crystalline HfAu gate electrode on HfO2, with 2 O/nm² at the interface by ML-DFT-r2SCAN (remark: a learned potential made the glass) → unrelaxed work of separation 3.9 J/m^2
KTbZnS3 (space group Cmcm, No. 63), (0 1 0) slab by ML-r²SCAN+rVV10 (remark: 4f levels left out) → ionization potential 3.9 eV
CuAl6 (space group Cmcm, No. 63) by ML-DFT-r2SCAN → estimated electronic band gap 0.0 eV
La2GaYS6 (space group Fm-3m, No. 225) by ML-DFT-PBEsol → modulus of elasticity in shear 31 GPa
SrScInO4 (space group Pmc21, No. 26) by ML-DFT-r2SCAN → ε_inf 4.1
Ru (space group P63/mmc, No. 194), dilute Al solute by ML-DFT-r2SCAN → solution enthalpy referenced to the pure solute element -0.6 eV
Ba2Al3Cr3Ru6O20 (space group P-1, No. 2) by ML-DFT-HSE06 → estimated electronic band gap 1.2 eV
Sr2PdBON (space group P4/nmm), (111) surface by ML-DFT-r2SCAN → workfunction 2.2 eV
LaMoN3 (space group Pnma, No. 62) by ML-DFT-r2SCAN → enthalpy of formation -1.1 eV per atom
two-layer Nb2PdSe4 slab by ML-r²SCAN+rVV10 (remark: this method failed a lab check) → work of separation 0.38 J/m^2
glassy antimony-selenium-sulfur (22 at.% Sb, 46 at.% Se and 32 at.% S) by ML-r²SCAN with HSE06's shift (remark: a learned potential made the glass; this method failed a lab check) → estimated optical band gap Eg from the Tauc plot 1.4 eV
Mn (space group P4132, No. 213), dilute W solute by ML-DFT-r2SCAN → solution enthalpy referenced to the pure solute element 0.6 eV
La3RuGe3 (space group Cmcm, No. 63), (0 1 0) slab by ML-RPBE → RPBE-calculated hydrogen adsorption energy ΔE_H* -0.3 eV
glassy indium-germanium-selenium (14 at.% In, 62 at.% Ge and 24 at.% Se) by ML-r²SCAN+rVV10 (remark: a learned potential made the glass) → formation energy 0.0 eV per atom
glassy La29.1Ba13.7O57.3 by ML-r²SCAN with HSE06's shift (remark: a learned potential made the glass; this method failed a lab check) → estimated optical band gap Eg from the Tauc plot 4.4 eV
VY2Co2 (space group Cmcm, No. 63), (1 3 0) slab by an ML model of the study of adsorption in HSE06+D4 (starting from r²SCAN's structures) → energy of adsorption of CO from the D4-corrected HSE06 hybrid functional -3.1 eV
NbC(100)/1L-HfS2 contact by ML-r²SCAN+rVV10 → unrelaxed work of separation W_sep 0.9 J/m^2
Sr2Ag2SeS2 (space group C2/m, No. 12) by ML-r²SCAN and r²SCAN+rVV10 → static dielectric constant 14
U2Al19AgO36 (space group C2221) by ML-DFT-r2SCAN → average electron effective mass 16 mₑ
CaCrP4O12 (space group C2/c, No. 15), at 300 kelvin by ML-r²SCAN+U → phonon thermal conductivity of the isotopically pure crystal 1.2 W/(m K)
ZnCdS2 (space group R3m), (01-18) surface by ML-r²SCAN+rVV10 → surface energy γ 0.6 J/m^2
AgPdGaF6 (space group P42nm, No. 102) by ML-DFT-r2SCAN → mh* 11 mₑ
Cs2RbBiCl6 (space group P21/c, No. 14) by ML-r²SCAN+rVV10 → average electron effective mass 1.4 mₑ
MgIn in contact with Cd2SeTe(110) by ML-r²SCAN with HSE06 band edges (remark: this method failed a lab check) → n-type Schottky barrier -0.2 eV